Machine-learning estimates, not calculations

cubic Pd3Sn(110) grown on cubic YMg(110) / surrogate r²SCAN+rVV10 / interfacial work of separation 3.8 J/m²
cubic ScPtSb(110) grown on half-Heusler YNiSb(110) / surrogate r²SCAN+rVV10 / interfacial work of separation 3.2 J/m²
cubic ZrRu(110) grown on rock-salt PaN(100) / surrogate r²SCAN+rVV10 / interfacial work of separation 2.8 J/m²
monoclinic TaON(11-1) grown on zircon-type GdVO4(110) / surrogate r²SCAN+rVV10 / interfacial work of separation 1.6 J/m²
cubic Pd3Sn(111) grown on tetragonal PrOI(001) / surrogate r²SCAN+rVV10 (remark: this method failed a lab check: work of separation) / interfacial work of separation 0.4 J/m²
cubic ScPdSb(110) grown on cubic CdSe(110) / surrogate r²SCAN+rVV10 / interfacial work of separation 1.6 J/m²
P-3m1 Pr2O2Se(0001) on P4mm BaTiO3(100) / surrogate r²SCAN+rVV10 / interfacial work of separation 1.4 J/m²
P63/mmc Pt2B(0001) on Pnma GeSe(100) / surrogate r²SCAN+rVV10 (remark: this method failed a lab check: work of separation) / interfacial work of separation 1.6 J/m²
hexagonal Sr(10-11) grown on tetragonal MoO2(100) / surrogate r²SCAN+rVV10 / interfacial work of separation 2.4 J/m²
orthorhombic Cu3Ge(001) grown on cubic TmMg(100) / surrogate r²SCAN+rVV10 / interfacial work of separation 2.9 J/m²
β-NaN3(01-12) grown on tetragonal Cu2CdGeSe4(001) / surrogate r²SCAN+rVV10 / interfacial work of separation 0.3 J/m²
TaN(10-11) [P-62m] grown on fcc Rh(110) / surrogate r²SCAN+rVV10 / interfacial work of separation 3.9 J/m²
rhombohedral CaCO3(10-14) grown on scheelite-type CaZnF4(001) / surrogate r²SCAN+rVV10 / interfacial work of separation 0.9 J/m²
cubic ZrN(100) grown on CrB-type TaB(111) / surrogate r²SCAN+rVV10 / interfacial work of separation 2.9 J/m²
interface between Ce(001) and MoC(10−10) / surrogate r²SCAN+rVV10 (remark: this method has passed no lab check, and failed one on pairs that react) / interfacial work of separation 4.2 J/m²
bcc Li(110) grown on hexagonal Pd2Si(10-10) / surrogate r²SCAN+rVV10 / interfacial work of separation 2.4 J/m²
CrB-type NiB(111) grown on ZrSi2-type HfGe2(010) / surrogate r²SCAN+rVV10 / interfacial work of separation 3 J/m²
orthorhombic Ru4Si3(010) grown on fcc Ag(111) / surrogate r²SCAN+rVV10 / interfacial work of separation 2.5 J/m²
cubic TmMg(100) grown on ferroelectric orthorhombic ZrO2(100) / surrogate r²SCAN+rVV10 (remark: this method failed a lab check: work of separation) / interfacial work of separation 2.8 J/m²
rock-salt NiO(100) grown on cubic MgSe2(100) / surrogate r²SCAN+rVV10 / interfacial work of separation 0.7 J/m²
interface between Pb(001) and CaSnO3(001) / surrogate r²SCAN+rVV10 (remark: this method failed a lab check: a work of adhesion's change between two substrates) / interfacial work of separation 0.7 J/m²
cubic YIr2(110) grown on rhombohedral LaAlO3(11-20) / surrogate r²SCAN+rVV10 (remark: this method failed a lab check: work of separation) / interfacial work of separation 1.7 J/m²
hexagonal Dy(0001) grown on C15 YPt2(110) / surrogate r²SCAN+rVV10 / interfacial work of separation 3.5 J/m²
P6/mmm YCu5(0001) on Fm-3m SnTe(110) / surrogate r²SCAN+rVV10 (remark: this method failed a lab check: work of separation) / interfacial work of separation 1.6 J/m²
P-6m2 MoP(10-11) on Pm-3m VTc(100) / surrogate r²SCAN+rVV10 / interfacial work of separation 5.1 J/m²
orthorhombic SrSn(010) grown on trigonal CaSb2O6(10-11) / surrogate r²SCAN+rVV10 (remark: this method failed a lab check: work of separation) / interfacial work of separation 1.6 J/m²
trigonal IrGe4(10-11) grown on β′-TaRu(101) / surrogate r²SCAN+rVV10 / interfacial work of separation 3.4 J/m²
Ni(001) on Sc-ended ScB2(11−21) (aluminium diboride structure) / surrogate r²SCAN+rVV10 (remark: this method has passed no lab check, and failed one on pairs that react) / interfacial work of separation 3.9 J/m²
P63/mmc Zr2InN(0001) on R-3m RbNdSe2(10-14) / surrogate r²SCAN+rVV10 (remark: this method failed a lab check: work of separation) / interfacial work of separation 1.4 J/m²
monoclinic ScAl3N4(010) [wurtzite (11-20)] grown on cubic Ba2MgWO6(111) / surrogate r²SCAN+rVV10 / interfacial work of separation 1.6 J/m²
C15 NdMg2(111) grown on cubic CoSi(111) / surrogate r²SCAN+rVV10 / interfacial work of separation 3.6 J/m²
trigonal Sc2C(0001) grown on hexagonal TlInS2(0001) / surrogate r²SCAN+rVV10 (remark: this method failed a lab check: work of separation) / interfacial work of separation 0.7 J/m²